Predictions of a model fitted to DFT (not calculations)

a-Hf0.68Zr0.2Al0.12O1.94
functional: ML-DFT-r2SCAN
remark: a learned potential made the glass
static dielectric constant: 19

a-B68H20O12 (ρ = 2.153 g/cm³)
functional: ML-DFT-r2SCAN
remark: a learned potential made the glass
static dielectric constant: 10

a-Hf13Se52Ta35
functional: ML-DFT-r2SCAN
remark: a learned potential made the glass
static dielectric constant: 18

a-Zr0.33Si0.29Zn0.23Ta0.15O1.845
functional: ML-DFT-r2SCAN
remark: a learned potential made the glass
static dielectric constant: 13

amorphous Mg51Al27Hf22 oxide
functional: ML-DFT-r2SCAN
remark: a learned potential made the glass
static dielectric constant: 12

a-Al0.56Hf0.31Nb0.13O1.785
functional: ML-DFT-r2SCAN
remark: a learned potential made the glass
static dielectric constant: 14

amorphous Zn68Si32 oxide
functional: ML-DFT-r2SCAN
remark: a learned potential made the glass
static dielectric constant: 9

a-Al0.51Hf0.25Mg0.16Ti0.08O1.585
functional: ML-DFT-r2SCAN
remark: a learned potential made the glass
static dielectric constant: 13

a-Zr0.75B0.13Ti0.12O1.935
functional: ML-DFT-r2SCAN
remark: a learned potential made the glass
static dielectric constant: 22

a-Sr0.48Si0.37B0.15O1.445
functional: ML-DFT-r2SCAN
remark: a learned potential made the glass
static dielectric constant: 9

a-In0.39Ga0.37Sn0.12Zn0.12O1.5
functional: ML-DFT-r2SCAN
remark: a learned potential made the glass
static dielectric constant: 14

a-In0.59Si0.26W0.15O1.855
functional: ML-DFT-r2SCAN
remark: a learned potential made the glass
static dielectric constant: 12

a-Si0.73Na0.27O1.595
functional: ML-DFT-r2SCAN
remark: a learned potential made the glass
static dielectric constant: 5.1

a-H18N37Zr45 (ρ = 2.640 g/cm³)
functional: ML-DFT-r2SCAN
remark: a learned potential made the glass
static dielectric constant: 18

amorphous Hf60Y23Zr11Sc6 oxynitride with 59% N
functional: ML-DFT-r2SCAN
remark: a learned potential made the glass
static dielectric constant: 24

amorphous Si61Y39 oxynitride with 27% N
functional: ML-DFT-r2SCAN
remark: a learned potential made the glass
static dielectric constant: 11